# Surrogate-model predictions for known or invented materials

[ML-HSE06 + SOC] In₀.₂₅Al₀.₁₂₅Ga₀.₆₂₅N/MgZnO (Mg content 18.75%), (0001) orientation, at the in-plane lattice constant of Mg₀.₀₆₂₅Zn₀.₉₃₇₅O (remark: this method failed a lab check): valence band discontinuity ΔE_v (positive if higher in In₀.₂₅Al₀.₁₂₅Ga₀.₆₂₅N) = 0.22 eV
[ML-HSE06 + SOC] InAsP (P content 31.25%)/AlAs, (110) orientation, at the in-plane lattice constant of In₀.₇₅Al₀.₂₅P (remark: this method failed a lab check): valence band discontinuity ΔE_v (positive if higher in InAs₀.₆₈₇₅P₀.₃₁₂₅) = 0.61 eV
[ML-HSE06 + SOC] GaAs/In₀.₃₁₂₅Al₀.₆₈₇₅As₀.₃₇₅P₀.₆₂₅, (001) orientation, at the in-plane lattice constant of GaAs (remark: this method failed a lab check): valence band discontinuity ΔE_v (positive if higher in GaAs) = 0.62 eV
[ML-HSE06 + SOC] In₀.₆₈₇₅Al₀.₃₁₂₅As₀.₃₁₂₅P₀.₆₈₇₅/AlPSb (Sb content 37.5%), (001) orientation, at the in-plane lattice constant of InP (remark: this method failed a lab check): valence band discontinuity ΔE_v (positive if higher in In₀.₆₈₇₅Al₀.₃₁₂₅As₀.₃₁₂₅P₀.₆₈₇₅) = -0.32 eV
[ML-HSE06 + SOC] InAlAs (In content 50%)/Hg₀.₃₇₅Zn₀.₁₂₅Cd₀.₅S₀.₅Se₀.₅, (110) orientation, at the in-plane lattice constant of InP (remark: this method failed a lab check): valence band discontinuity ΔE_v (positive if higher in In₀.₅Al₀.₅As) = 0.49 eV
[ML-HSE06 + SOC] In0.1875Al0.8125Sb/In0.0625Al0.8125Ga0.125Sb on GaSb(110) (remark: this method failed a lab check): valence band discontinuity ΔE_v (positive if higher in In₀.₁₈₇₅Al₀.₈₁₂₅Sb) = 0.05 eV
[ML-HSE06 + SOC] AlAs0.3125Sb0.6875/AlAs0.125Sb0.875 on GaAs(001) (remark: this method failed a lab check): valence band discontinuity ΔE_v (positive if higher in AlAs₀.₃₁₂₅Sb₀.₆₈₇₅) = -0.17 eV
[ML-HSE06 + SOC] InAsP (P content 6.25%)/AlAs, (001) orientation, at the in-plane lattice constant of GaAs (remark: this method failed a lab check): valence band discontinuity ΔE_v (positive if higher in InAs₀.₉₃₇₅P₀.₀₆₂₅) = 0.86 eV
[ML-HSE06 + SOC] GaAsSb (Sb content 56.25%)/InGaP (In content 62.5%), (001) orientation, at the in-plane lattice constant of InP (remark: this method failed a lab check): valence band discontinuity ΔE_v (positive if higher in GaAs₀.₄₃₇₅Sb₀.₅₆₂₅) = 0.73 eV
[ML-HSE06 + SOC] AlAsSb (Sb content 25%)/Al₀.₅Ga₀.₅As₀.₃₇₅Sb₀.₆₂₅, (001) orientation, at the in-plane lattice constant of InP (remark: this method failed a lab check): valence band discontinuity ΔE_v (positive if higher in AlAs₀.₇₅Sb₀.₂₅) = -0.52 eV
[ML-HSE06 + SOC] InAlSb (In content 18.75%)/InGaAs (In content 87.5%), (001) orientation, at the in-plane lattice constant of InP (remark: this method failed a lab check): valence band discontinuity ΔE_v (positive if higher in In₀.₁₈₇₅Al₀.₈₁₂₅Sb) = 0.50 eV
[ML-HSE06 + SOC] In₀.₁₈₇₅Al₀.₇₅Ga₀.₀₆₂₅N/AlN, (0001) orientation, at the in-plane lattice constant of GaN (remark: this method failed a lab check): valence band discontinuity ΔE_v (positive if higher in In₀.₁₈₇₅Al₀.₇₅Ga₀.₀₆₂₅N) = 0.20 eV
[ML-HSE06 + SOC] Hg0.0625Zn0.6875Cd0.25Se/Zn0.6875Mg0.3125Se0.5625Te0.4375 on GaAs(001) (remark: this method failed a lab check): valence band discontinuity ΔE_v (positive if higher in Hg₀.₀₆₂₅Zn₀.₆₈₇₅Cd₀.₂₅Se) = -0.41 eV
[ML-HSE06 + SOC] Zn0.6875Cd0.3125S0.125Se0.875/GaAs on InP(001) (remark: this method failed a lab check): valence band discontinuity ΔE_v (positive if higher in Zn₀.₆₈₇₅Cd₀.₃₁₂₅S₀.₁₂₅Se₀.₈₇₅) = -0.98 eV
[ML-HSE06 + SOC] In₀.₇₅Al₀.₂₅As₀.₉₃₇₅P₀.₀₆₂₅/InP, (110) orientation, at the in-plane lattice constant of GaP (remark: this method failed a lab check): valence band discontinuity ΔE_v (positive if higher in In₀.₇₅Al₀.₂₅As₀.₉₃₇₅P₀.₀₆₂₅) = 0.41 eV
[ML-HSE06 + SOC] AlAsP (P content 43.75%)/In₀.₃₁₂₅Ga₀.₆₈₇₅As₀.₅₆₂₅P₀.₄₃₇₅, (001) orientation, at the in-plane lattice constant of InP (remark: this method failed a lab check): valence band discontinuity ΔE_v (positive if higher in AlAs₀.₅₆₂₅P₀.₄₃₇₅) = -0.45 eV
[ML-HSE06 + SOC] AlGaN (Al content 37.5%)/In₀.₀₆₂₅Al₀.₇₅Ga₀.₁₈₇₅N, (0001) orientation, at the in-plane lattice constant of ZnO (remark: this method failed a lab check): valence band discontinuity ΔE_v (positive if higher in Al₀.₃₇₅Ga₀.₆₂₅N) = 0.18 eV
[ML-HSE06 + SOC] InAlP (In content 87.5%)/InAsP (P content 50%), (110) orientation, at the in-plane lattice constant of GaSb (remark: this method failed a lab check): valence band discontinuity ΔE_v (positive if higher in In₀.₈₇₅Al₀.₁₂₅P) = -0.15 eV
[ML-HSE06 + SOC] In0.5625Al0.0625Ga0.375As/Al0.25Ga0.75As on GaAs(110) (remark: this method failed a lab check): valence band discontinuity ΔE_v (positive if higher in In₀.₅₆₂₅Al₀.₀₆₂₅Ga₀.₃₇₅As) = 0.36 eV
[ML-HSE06 + SOC] SiGe (Ge content 62.5%)/SiGe (Ge content 68.75%), (110) orientation, at the in-plane lattice constant of Si (remark: this method failed a lab check): valence band discontinuity ΔE_v (positive if higher in Si₀.₃₇₅Ge₀.₆₂₅) = -0.06 eV
[ML-HSE06 + SOC] In0.125Al0.1875Ga0.6875As0.5625P0.4375/GaP on GaP(001) (remark: this method failed a lab check): valence band discontinuity ΔE_v (positive if higher in In₀.₁₂₅Al₀.₁₈₇₅Ga₀.₆₈₇₅As₀.₅₆₂₅P₀.₄₃₇₅) = 0.40 eV
[ML-HSE06 + SOC] GaP/In0.25Ga0.75As0.3125P0.6875 on GaAs(001) (remark: this method failed a lab check): valence band discontinuity ΔE_v (positive if higher in GaP) = -0.02 eV
[ML-HSE06 + SOC] In0.8125Ga0.1875As0.6875P0.3125/InP on In0.0625Al0.9375Sb(001) (remark: this method failed a lab check): valence band discontinuity ΔE_v (positive if higher in In₀.₈₁₂₅Ga₀.₁₈₇₅As₀.₆₈₇₅P₀.₃₁₂₅) = 0.23 eV
[ML-HSE06 + SOC] In0.8125Ga0.1875As0.375P0.625/In0.9375Ga0.0625P on InP(001) (remark: this method failed a lab check): valence band discontinuity ΔE_v (positive if higher in In₀.₈₁₂₅Ga₀.₁₈₇₅As₀.₃₇₅P₀.₆₂₅) = 0.19 eV